Calculated results with some random noise added

alpha-Al2O3 in R-3c, N on O's site next to interstitial Cu
functional: approximate HSE06 hybrid DFT
binding energy (N_{O}⁺ + Cu_{i}²⁺ ⇌ (N_{O}–Cu_{i})³⁺, energy released on pairing): 0.25 eV

monoclinic ZnGaInO4 in P2/m, aluminum-oxygen pair (Al_{Ga}–O_{i}), chemically ordered alloy
functional: approximate HSE06 hybrid DFT
binding energy (Al_{Ga}⁰ + O_{i}⁰ ⇌ (Al_{Ga}–O_{i})⁰, energy released on pairing): 0.37 eV

monoclinic HfO2 in P21/c, Mg on Hf's site next to a vacancy of O
functional: approximate HSE06 hybrid DFT
(-/0) defect level above the top of the valence band: 4.8 eV

m-ZrO2, chlorine-gallium pair (Cl_{O}–Ga_{Zr})
functional: approximate HSE06 hybrid DFT
remark: the host may rearrange around Cl_O–Ga_Zr(+4); the host may rearrange around Cl_O(+3); the host may rearrange around Ga_Zr(+2)
binding energy (Fermi level at the host's own trapped hole's level, energy released on pairing): 1.84 eV

4H-SiC in P63mc, Cl on C's site next to a vacancy of C
functional: approximate HSE06 hybrid DFT
remark: Cl_C–v_C(+4) may not be converged
binding energy (Cl_{C}³⁺ + V_{C}⁺ ⇌ (Cl_{C}–V_{C})⁴⁺, energy released on pairing): -0.48 eV

rhombohedral AlLaO3, silicon interstitial migration, net charge 0
functional: approximate r2SCAN meta-GGA
remark: r2SCAN's barrier changed by -0.34 eV from the smaller supercell to the larger, so it may not be converged in the cell's size
E_mig for 3D diffusion: 1.66 eV

wurtzite GaN in P63mc, As on N's site next to Fe on Ga's site
functional: approximate HSE06 hybrid DFT
binding energy (As_{N}⁺ + Fe_{Ga}⁰ ⇌ (As_{N}–Fe_{Ga})⁺, energy released on pairing): 1.02 eV

zinc-blende SiGe, silicon vacancy (V_{Si}), chemically ordered alloy
functional: approximate HSE06 hybrid DFT
(3-/2-) defect level above the top of the valence band: 1.08 eV

diamond cubic Si, bismuth-carbon pair (Bi_{Si}–C_{Si})
functional: approximate HSE06 hybrid DFT
(-/0) defect level above the top of the valence band: 1.3 eV